Formula, Space group, System, Functional, Remark, Result
1L WSSe (Se side down)/Pd(111), -, -, ML-r²SCAN+rVV10 with HSE06 band edges, this method failed a lab check, electron barrier 1.27 eV
Nb2Se3/β-Ga2O3(100) stack, -, -, ML-r2SCAN, -, interface energy 0.77 J/m²
MgRhTi2, #99, (001) surface, ML-r2SCAN, -, adsorption energy of H by r2SCAN -0.48 eV
Ag3Pd2, #44, (010) surface, ML-r²SCAN+rVV10, -, surface energy 1.54 J/m²
Pd2As/CdTe(001) stack, -, -, ML-r²SCAN with HSE06 band edges, this method failed a lab check, electron barrier 0.47 eV
Au2NiTi, #59, (021) surface, ML-r2SCAN, -, work function 4.66 eV
Sb, #225, dilute Mo solute, ML-r2SCAN, -, heat of solution from its element 1.61 eV
O13SnTe6, #148, -, ML-r2SCAN, -, hole mass 4.9 m_e
Cl2HoN3Si2, #155, -, ML-r2SCAN, -, energy of formation -1.72 eV per atom
C4H9Co2MoNO9, #12, -, ML-r²SCAN+U+rVV10, -, mean electron mass 16.2 electron masses
ordered RbMgBr0.5Cl2.5, #123, -, ML-r²SCAN+rVV10, -, energy of formation -2.21 eV per atom
Au(001)/B-ended Mo2B(001) interface, -, -, ML-r²SCAN+rVV10, this method failed a lab check, work of separation 2.88 J/m²
CrF8FeGaZn, #1, -, ML-r²SCAN+rVV10, -, energy of formation -2.56 eV per atom
K2AuBi, Cmcm, -, ML-r²SCAN+rVV10, without LO-TO splitting, top optical phonon 160 cm⁻¹
O3Sm2, #167, -, ML-r2SCAN, -, electronic permittivity 4.05
Pt3SnY, #166, (10-17) surface, ML-r2SCAN, -, work function 4.19 eV
amorphous Hf0.55Mg0.45O1.21N0.23, -, -, ML-r²SCAN+rVV10, a learned potential made the glass, formation energy -3.09 eV/atom
SrVO3/Cd2SeTe(001) stack, -, -, ML-r²SCAN with HSE06 band edges, this method failed a lab check, electron barrier -0.02 eV
Cl2O2Ti, #26, -, ML-r²SCAN+U+rVV10, -, shear modulus 13.8 GPa
MoO5V, #85, (100) surface, ML-r2SCAN, -, ionization potential 6.58 eV
ordered Mg0.25Zn0.75P2, #187, -, ML-r2SCAN, -, mean linear thermal expansion at 300 K 10.0 ppm/K
amorphous ZnO-B2O3-In2O3 (molar ratio 63:30.1:6.8), -, -, ML-r²SCAN+rVV10, a learned potential made the glass, density 4.33 g/cm³
amorphous Pt84B11La5, -, -, ML-r2SCAN, a learned potential made the glass, formation energy -0.32 eV/atom
InMnSn, #62, -, ML-r2SCAN, -, energy of formation 0.01 eV per atom